| Formula | Symmetry | Method | Remark | Result |
|---|---|---|---|---|
| ScTi2Pt9 | R-3m, No. 166 | ML-DFT (r2SCAN) | - | Drude plasma energy ħΩ_p 2.98 eV |
| KCaTh3RhCl18 | P1, No. 1 | ML-r2SCAN+rVV10 | - | shear modulus 8.5 GPa |
| amorphous 51CaO–34SiO2–15GeO2 (mol%) | - | ML-r2SCAN+rVV10 | a learned potential made the glass | density 3.13 g/cm^3 |
| double-layer ZrTeSe | - | ML-r2SCAN+rVV10 | this method failed a lab check | reversible work of separation per unit interface area 0.295 J/m² |